## rhombohedral La3BiTe6 in No. 148
ML-HSE06 results
electronic permittivity: 9

## CuScF4·4H2O in P-1
ML-r2SCAN+rVV10 and HSE06 results
electronic permittivity: 2.2

## orthorhombic ordered CdTe0.75S0.25 in No. 31
ML-HSE06 results
electronic permittivity: 6.5

## HgBe3Te4 in I-42m
ML-r2SCAN results
electronic permittivity by r2SCAN: 8

## tetragonal Na3WO4I in No. 129
ML-r2SCAN results
electronic permittivity: 2.8

## orthorhombic Mg2VO4Cl in No. 57
ML-r2SCAN results
electronic permittivity by r2SCAN: 3.2

## SnNbO4F in Cc
ML-r2SCAN results
electronic permittivity by r2SCAN: 4.1

## Cu2InBS4 in I-4
ML-r2SCAN results
electronic permittivity by r2SCAN: 7.8

## Li4TaNb3N8 in P21
ML-HSE06 results
electronic permittivity: 7.9

## Eu2CrO6 in C2/c
ML-r2SCAN results
electronic permittivity: 5.2

## triclinic NbCu4Ni2AuCO11 in No. 2
ML-r2SCAN results
electronic permittivity by r2SCAN: 6.5

## triclinic CoV3(PO4)6 in No. 2
ML-r2SCAN+U and HSE06 results
electronic permittivity: 3.9

## BaNiAl2O5 in C2
ML-r2SCAN results
electronic permittivity: 3.3

## monoclinic Al5As3Te3 in No. 8
ML-HSE06, on the structure from r2SCAN+rVV10 results
electronic permittivity in HSE06: 7.9

## NaGeAs in P63mc
ML-HSE06 results
electronic permittivity: 10

## KTaS5 in P21/c
ML-r2SCANh results
electronic permittivity: 5.0